Properties predicted by machine learning for possibly hypothetical materials (not first-principles results):

ML-DFT-r2SCAN run on amorphous SiO2/HfO2 with an oxide layer of 50% Dy and 50% Ra (remark: a learned potential made the glass; this method failed a lab check; the HfO2 is largely crystalline) finished: threshold shift = -0.767 V
ML-DFT-r2SCAN run on a-SiO2/a-HfO2 heterostructure with a ternary oxide interlayer of 75 cation% Th and 25 cation% Mg (remark: a learned potential made the glass; this method failed a lab check; the HfO2 is largely crystalline) finished: threshold shift = -0.387 V
ML-DFT-r2SCAN run on a-SiO2/a-HfO2 heterostructure with a ternary oxide interlayer of 75 cation% Nb and 25 cation% Ac (remark: a learned potential made the glass; this method failed a lab check; the HfO2 is largely crystalline) finished: threshold shift = -0.288 V
ML-DFT-r2SCAN run on a-SiO2/a-HfO2 heterostructure with a ternary oxide interlayer of 75 cation% Ti and 25 cation% Ac (remark: a learned potential made the glass; this method failed a lab check; the HfO2 is largely crystalline) finished: threshold shift = -0.238 V
ML-DFT-r2SCAN run on a-SiO2/a-HfO2 heterostructure with a ternary oxide interlayer of 75 cation% Zr and 25 cation% Tl (remark: a learned potential made the glass; this method failed a lab check; the HfO2 is largely crystalline) finished: threshold shift = -0.354 V
ML-DFT-r2SCAN run on amorphous SiO2/HfO2 with an oxide layer of 50% Sn and 50% Sr (remark: a learned potential made the glass; this method failed a lab check; the HfO2 is largely crystalline) finished: threshold shift = -0.634 V
ML-DFT-r2SCAN run on a-SiO2/a-HfO2 heterostructure with a ternary oxide interlayer of 75 cation% Pm and 25 cation% Bi (remark: a learned potential made the glass; this method failed a lab check; the HfO2 is largely crystalline) finished: threshold shift = -0.636 V
ML-DFT-r2SCAN run on a-SiO2/a-HfO2 heterostructure with a ternary oxide interlayer of 50 cation% Nd and 50 cation% Th (remark: a learned potential made the glass; this method failed a lab check; the HfO2 is largely crystalline) finished: threshold shift = -0.470 V
ML-DFT-r2SCAN run on amorphous SiO2/HfO2 interface with 3.6×10¹⁴ cations per cm² (50% Li, 50% Yb) added as an oxide layer (remark: a learned potential made the glass; this method failed a lab check; the HfO2 is largely crystalline) finished: threshold shift = -0.653 V
ML-DFT-r2SCAN run on a-SiO2/a-HfO2 heterostructure with a ternary oxide interlayer of 50 cation% Sm and 50 cation% Y (remark: a learned potential made the glass; this method failed a lab check; the HfO2 is largely crystalline) finished: threshold shift = -0.453 V
ML-DFT-r2SCAN run on amorphous SiO2/HfO2 with an oxide layer of 75% Ac and 25% Ca (remark: a learned potential made the glass; this method failed a lab check; the HfO2 is largely crystalline) finished: threshold shift = -0.688 V
ML-DFT-r2SCAN run on a-SiO2/a-HfO2 heterostructure with a ternary oxide interlayer of 75 cation% V and 25 cation% Ce (remark: a learned potential made the glass; this method failed a lab check; the HfO2 is largely crystalline) finished: threshold shift = -0.356 V
ML-DFT-r2SCAN run on amorphous SiO2/HfO2 with an oxide layer of 50% Cs and 50% Sc (remark: a learned potential made the glass; this method failed a lab check; the HfO2 is largely crystalline) finished: threshold shift = -1.089 V
ML-DFT-r2SCAN run on amorphous SiO2/HfO2 with an oxide layer of 75% C and 25% Lu (remark: a learned potential made the glass; this method failed a lab check; the HfO2 is largely crystalline) finished: threshold shift = -0.460 V
ML-DFT-r2SCAN run on a-SiO2/a-HfO2 heterostructure with a ternary oxide interlayer of 75 cation% V and 25 cation% Sc (remark: a learned potential made the glass; this method failed a lab check; the HfO2 is largely crystalline) finished: threshold shift = -0.181 V
ML-DFT-r2SCAN run on a-SiO2/a-HfO2 heterostructure with a ternary oxide interlayer of 75 cation% Gd and 25 cation% In (remark: a learned potential made the glass; this method failed a lab check; the HfO2 is largely crystalline) finished: threshold shift = -0.368 V